* HNO3 [Cm]: ML-DFT (r2SCAN) (remark: without LO-TO splitting) top optical phonon 3230 cm⁻¹
* GaP(001)/LaRh2 interface: ML-DFT (r2SCAN) interface energy -0.33 J/m²
* Pd8Cu3 [C2/m], (40-3) surface: ML-DFT (r2SCAN) work function 5.11 eV
* RhY6Te5 [C2/m], neutral Y vacancy (V_Y), Y-rich: ML-r2SCAN+rVV10 defect formation energy 2.03 eV
* Zn4Al2Ca9Te12S4 [P-43m]: ML-r2SCAN0 (remark: without LO-TO splitting) top optical phonon 397 cm⁻¹
* VPd2 on SiGe(001): ML-r2SCAN with HSE06 band edges (remark: this method failed a lab check) electron barrier 0.75 eV
* Sb5Bi3Br [P63/mcm]: ML-r2SCAN+rVV10 shear modulus 12.5 GPa
* CdTe(001)/Zr2Pd interface: ML-DFT (r2SCAN) interface energy 0.10 J/m²
* cubic Fe(110)/monoclinic NbSe3(10-1) interface: ML-r2SCAN+rVV10 (remark: this method failed a lab check) work of separation 1.80 J/m²
* Ti2Rb2O5 [Pbam]: ML-DFT (r2SCAN) (remark: without LO-TO splitting) top optical phonon 876 cm⁻¹
* Nb12Zr2N [P4mm]: ML-DFT (r2SCAN) predicted band gap 0.00 eV
* Cd3TeS2 [Cc]: ML-DFT (r2SCAN) bulk modulus 53 GPa
* amorphous Ti90Te10 oxide: ML-DFT (r2SCAN) (remark: a learned potential made the glass) static dielectric constant 30.6
* MgLi2Rb2P3H8 [P-1]: ML-DFT (r2SCAN) mean electron mass 0.74 electron masses
* CoPaSi2 [P4/nmm]: ML-r2SCAN, quasi-harmonic to first order mean linear thermal expansion at 300 K by r2SCAN 8.7 10⁻⁶/K
* KTa0.5Sb0.5O3/KTaO3 on KTaO3(001): an ML model of a dielectric-dependent hybrid+SOC (remark: this method failed a lab check) hole barrier from the first layer into the second -0.30 eV
* (110) ZnCdCa2TeSe3 surface [Cm]: ML-r2SCAN+rVV10 surface energy 0.50 J/m²
* NiTc/amorphous ZrO2: ML-DFT (r2SCAN) (remark: a learned potential made the glass; this method failed a lab check) effective work function 4.33 eV
* PbSnNbTaGd2 [P3m1]: ML-DFT (r2SCAN) bulk modulus 92 GPa
* (0001) PtPbTeO6 surface [P-31c]: ML-DFT (r2SCAN) ionization potential 5.35 eV
* InSiSn2SbO8 [P3m1]: ML-DFT (r2SCAN) hole mass 2.33 m_e
* (01-18) Y4SbTe3 surface [R-3m]: ML-DFT-PBEsol work function 3.19 eV
* Th3B2C2Se [P2/m]: ML-DFT (r2SCAN) energy of formation -0.90 eV per atom
* MgGa2P3H3Te [Cmc21]: ML-HSEsol static permittivity 7.9
* (114) In2CuAsS2 surface [I-4m2], from the bulk band edges: ML-hybrid DFT (HSE06) ionization potential 5.42 eV
* GaInAs2 [P-4m2], Cr atom occupying a Ga lattice site (Cr_Ga): ML-r2SCAN+rVV10 with HSE06 band edges (remark: further charges may be stable) transition level above valence band (+1/0) 0.16 eV
* Ru(10-11) contact to monolayer SnS2: ML-r2SCAN+rVV10 unrelaxed work of separation 7.18 J/m²
* crystalline AuSi on amorphous Al2O3 with 2 O/nm² between them: ML-DFT (r2SCAN) (remark: a learned potential made the glass; this method failed a lab check) effective work function 4.45 eV
* K6Si2O7 [P21/c]: ML-hybrid DFT (HSE06) electronic permittivity 2.35
* Cu2MgGeTe2S2 [C2/c]: ML-DFT (r2SCAN) bulk modulus 58 GPa
* P-4m2 Ga2AsP(100) [zincblende (110)] on Fm-3m LiI(100): ML-r2SCAN+rVV10 (remark: this method failed a lab check) work of separation 0.33 J/m²
* I4/mmm TiAl3(112) on P63/mmc Zr2N2S(0001): ML-r2SCAN+rVV10 (remark: this method failed a lab check) work of separation 1.95 J/m²